* Fe4GeAs3 in Pm: ML-r2SCAN Drude plasma energy ħΩ_p 2.0 eV
* Ta$_{4}$Nb$_{3}$WSi$_{16}$ in #2: ML-r2SCAN Drude plasma energy ħΩ_p 2.8 eV
* Y2PdAl6 in P-3m1: ML-r2SCAN Drude plasma energy ħΩ_p 4.0 eV
* Y$_{2}$ScZn$_{6}$Rh$_{6}$ in #164: ML-r2SCAN Drude plasma energy ħΩ_p 3.8 eV
* Ca4Ag5Si3 in Cm: ML-r2SCAN Drude plasma energy ħΩ_p 2.6 eV
* NbCr2Co in F-43m: ML-r2SCAN Drude plasma energy ħΩ_p 2.5 eV
* La$_{8}$AlSnRu in #8: ML-r2SCAN Drude plasma energy ħΩ_p 1.9 eV
* SnCo$_{7}$ in #123: ML-r2SCAN Drude plasma energy ħΩ_p 5.1 eV
* Sc3Co2Cu2Sn3Pt7 in P-4m2: ML-r2SCAN Drude plasma energy ħΩ_p 3.3 eV
* B$_{2}$Ca$_{3}$AcTe$_{6}$ in #99: ML-r²SCAN+rVV10 Drude plasma energy ħΩ_p 1.9 eV
* Rh$_{2}$ScSi in #139: ML-r2SCAN Drude plasma energy ħΩ_p 4.9 eV
* Si$_{4}$IrAu$_{3}$ in #166: ML-r2SCAN Drude plasma energy ħΩ_p 5.0 eV
* Ag$_{2}$GaTe$_{3}$ in #44: ML-r2SCAN Drude plasma energy ħΩ_p 2.8 eV
* Sc4Cl3S in Cmmm: ML-r2SCAN Drude plasma energy ħΩ_p 3.0 eV
* Nb4Fe4Sn4Pd2Pt in P3m1: ML-r2SCAN Drude plasma energy ħΩ_p 1.5 eV
* La$_{3}$CoZn$_{3}$Sn$_{2}$ in #189: ML-r2SCAN Drude plasma energy ħΩ_p 1.9 eV
* Nb$_{8}$V$_{4}$P$_{3}$S$_{12}$ in #12: ML-r2SCAN Drude plasma energy ħΩ_p 1.4 eV
* SrRh$_{2}$Al$_{2}$ in #139: ML-r2SCAN Drude plasma energy ħΩ_p 3.4 eV
* ZrFe$_{2}$Cu in #139: ML-r2SCAN Drude plasma energy ħΩ_p 4.2 eV
* Li$_{29}$Mg$_{6}$Ni$_{4}$ in #139: ML-r2SCAN Drude plasma energy ħΩ_p 4.3 eV
* Sc2Fe3Al in P63/mmc: ML-r2SCAN Drude plasma energy ħΩ_p 2.0 eV
* La4ZnIn in P4/mbm: ML-r2SCAN Drude plasma energy ħΩ_p 2.7 eV
* LiCo$_{2}$Rh in #6: ML-r2SCAN Drude plasma energy ħΩ_p 5.1 eV
* Zr$_{4}$CuSb$_{7}$ in #4: ML-r2SCAN Drude plasma energy ħΩ_p 2.8 eV
* MnIn2 in I4/mmm: ML-r²SCAN, from the Fermi surface average plasma frequency 5.4 eV
* Ga$_{16}$Si$_{3}$Pd$_{8}$Pt$_{6}$ in #123: ML-r2SCAN Drude plasma energy ħΩ_p 4.8 eV
* Pd$_{2}$InSe$_{3}$ in #164: ML-r²SCAN+rVV10 Drude plasma energy ħΩ_p 2.8 eV
* La$_{2}$FeTi$_{3}$As$_{4}$ in #115: ML-r2SCAN Drude plasma energy ħΩ_p 2.0 eV
* Ca$_{4}$Mg$_{2}$Ag$_{5}$ in #10: ML-r2SCAN Drude plasma energy ħΩ_p 4.7 eV
* Sc$_{3}$HfCu$_{2}$ in #123: ML-r2SCAN Drude plasma energy ħΩ_p 3.6 eV
* MnCr$_{2}$FeCoSi$_{2}$Pd in #216: ML-r2SCAN Drude plasma energy ħΩ_p 2.3 eV
* SrTaCu$_{2}$As$_{3}$ in #52: ML-r2SCAN Drude plasma energy ħΩ_p 1.8 eV